LaSeF (P6̄m2) by ML-r2SCAN → electron effective mass in the ab plane 0.40 mₑ